Estimates, from a fitted model

Hi all, just a reminder that the ML-estimated average volume per atom of ThP2C4N2Cl2O6 is 16.8 Å³/atom.